| Crystal | Symmetry | System | Functional | Result |
|---|---|---|---|---|
| Hf-doped Cu at 450 K | - | - | ML-DFT-r2SCAN | GB segregation free energy -0.87 eV |
| calcium titanium trioxide (CaTiO$_3$) | R-3, rhombohedral | neutral O-site vacancy (V$_{\mathrm{O}}$), O-rich | ML-DFT-r2SCAN | defect formation enthalpy ΔH$_f$ 6.37 eV |
| Sb | P63/mmc | dilute B solute on Sb's site | ML-r2SCAN+rVV10 | solution energy relative to the elemental solute 2.28 eV |
| C$_{36}$H$_{38}$N$_4$O$_2$ | C2, monoclinic | (001) surface plane | ML-r2SCAN+D4 | surface formation energy 0.07 J/m² |